Estimates from a network trained on simulations for materials that may not exist (not calculations).

crystal; space group; case; method; remark; result
Al₄CO₄; Cmc2₁, orthorhombic; vacant oxygen site; ML-r2SCAN with HSE06 band edges; further charges may be stable; transition level above valence band (0/-1) 5.2 eV
TaNa₃SeS₃; R3m, rhombohedral; -; ML-r2SCAN and r2SCAN+rVV10; -; static dielectric constant 5.5
Mo₃ZnTl₁₀Tm₄Ce₆; Pmm2, orthorhombic; -; ML-r2SCAN; -; plasma frequency 1.7 eV
(10-10) Ti₂HoSbH₃ surface; P3, trigonal; -; ML-r2SCAN; -; adsorption energy of OH by r2SCAN -2.3 eV
amorphous Si73Bi24Ti3 oxide; -; -; ML-r2SCAN with HSE06's shift; "a learned potential made the glass; this method failed a lab check"; predicted Tauc gap 4.6 eV
bilayer SrSb2O4; -; -; ML-r2SCAN+rVV10; this method failed a lab check; work of separation 0.31 J/m²
Sr3GeO5; P4/ncc; Ag on Sr's site; ML-HSE06; further charges may be stable; transition level above valence band (0/-1) 1.3 eV
CdTe(001)/MoNi₃ interface; -; -; ML-r2SCAN with HSE06 band edges; this method failed a lab check; electron barrier 0.5 eV